Within ML-r2SCAN+rVV10, NaCaNd2Pt4Rh4 in I-4m2 (remark: 4f levels left out) is found to have a predicted band-gap energy of 0.00 eV. Within ML-r2SCAN+rVV10, Cu2ThBr8 in C2/m is found to have a predicted band-gap energy of 1.20 eV. Sr4Y2Cu2SiSe2O5 in P4/mmm was studied in ML-r2SCAN+rVV10, where its predicted band-gap energy equals 0.00 eV. RbLiLa2Se2S2 in P4/mmm was studied in ML-r2SCAN+rVV10, where its predicted band-gap energy equals 1.90 eV. Within ML-r2SCAN, TiMnAl6 in P4/mmm is found to have a predicted band-gap energy of 0.00 eV. Within ML-r2SCAN, K3Li(SO4)2 in P-3m1 is found to have a predicted band-gap energy of 6.56 eV. Ca5Al8NiRh2 in Pma2 was studied in ML-r2SCAN, where its predicted band-gap energy equals 0.00 eV. ScCr3Bi6 in P-31m was studied in ML-r2SCAN+rVV10, where its predicted band-gap energy equals 0.00 eV. TlYSb2 in R-3m was studied in ML-r2SCAN+rVV10, where its predicted band-gap energy equals 0.00 eV. Mg3Cr2O9 in P21/m was studied in ML-r2SCAN, where its predicted band-gap energy equals 2.59 eV. La3AlSiBi2Se7 in P-3m1 was studied in ML-r2SCAN+rVV10, where its predicted band-gap energy equals 0.04 eV. Bi3Rh in R32 was studied in ML-r2SCAN+rVV10, where its predicted band-gap energy equals 0.00 eV.